These calculated values have been blurred a little, so none is exact.

At the approximate r2SCAN+rVV10 level, the work per unit area to separate the interface into two free surfaces for tetragonal BaCu$_{2}$O$_{2}$(001) covered by rock-salt NiO(100) is about 0.84 J/m^2.
Checked the approximate r2SCAN+rVV10 work per unit area to separate the interface into two free surfaces for cubic Cs$_{2}$TeCl$_{6}$(110) covered by cubic CdSe(110) and got 0.1 J/m^2.
The table lists the approximate r2SCAN+rVV10 energy per unit area required to separate the layers for ZrTe (2L) (remark: this method failed a lab check: work of separation) as 0.46 J/m^2.
The approximate r2SCAN+rVV10 number for the reversible work per unit area to separate the interface into two free surfaces of Ga(010) in contact with TiO$_{2}$(101) (rutile structure) (remark: this method failed a lab check: a work of adhesion's change between two substrates) is 0.95 J/m^2.
For the work per unit area to separate the interface into two free surfaces for rhombohedral Sb(0001) covered by tetragonal CoSn$_{2}$(100), the approximate r2SCAN+rVV10 value is about 0.70 J/m^2.
Within the approximate r2SCAN+rVV10 approximation, the work per unit area to separate the interface into two free surfaces for rhombohedral ZnSnF$_{6}$(01$\bar{1}$2) covered by trigonal Si$_{3}$N$_{4}$(10$\bar{1}$0) takes the value 1.8 J/m^2.
Applied to cubic ZnS(100) covered by fcc Co(100) (remark: this method failed a lab check: work of separation), approximate r2SCAN+rVV10 gives the work per unit area to separate the interface into two free surfaces as 2.74 J/m^2.
According to approximate r2SCAN+rVV10, the work per unit area to separate the interface into two free surfaces for Fm-3m Ca(111) on Pm-3m Cu3Au(111) equals about 2.2 J/m^2.
In the case of tetragonal Cu$_{2}$HgSiTe$_{4}$(001) covered by rhombohedral CaGa$_{2}$As$_{2}$(11$\bar{2}$0), the work per unit area to separate the interface into two free surfaces from approximate r2SCAN+rVV10 is about 0.89 J/m^2.
The approximate r2SCAN+rVV10 functional places the work per unit area to separate the interface into two free surfaces for hexagonal BN(0001) covered by hexagonal AlN(10$\bar{1}$0) at about 0.13 J/m^2.
The approximate r2SCAN+rVV10 work per unit area to separate the interface into two free surfaces for orthorhombic FeSe$_{2}$(010) covered by trigonal CaMg$_{2}$Bi$_{2}$(10$\bar{1}$1) is 0.7 J/m^2.
Result for hexagonal MnAs(10$\bar{1}$0) covered by hexagonal WN(10$\bar{1}$2), approximate r2SCAN+rVV10 level, work per unit area to separate the interface into two free surfaces: about 3.0 J/m^2.
Within approximate r2SCAN+rVV10, the work per unit area to separate the interface into two free surfaces for Fm-3m MnSe(100) on R-3 BaSnF6(10-10) comes to 0.5 J/m^2.
The work per unit area to separate the interface into two free surfaces that approximate r2SCAN+rVV10 assigns to Pm-3m LaSn3(100) on C2/m Ta2Te3(20-1) is about 1.03 J/m^2.
The short answer is that the approximate r2SCAN+rVV10 reversible work per unit area to separate the interface into two free surfaces for Cu$_{3}$Au(111) in contact with SrO-terminated SrTiO$_{3}$(001) (cubic perovskite type) (remark: this method failed a lab check: a work of adhesion's change between two substrates) is 0.49 J/m^2.
Within approximate r2SCAN+rVV10, the work per unit area to separate the interface into two free surfaces for P4/mmm CoPt(101) on R-3 CrBr3(0001) (remark: this method failed a lab check: work of separation) comes to 0.71 J/m^2.
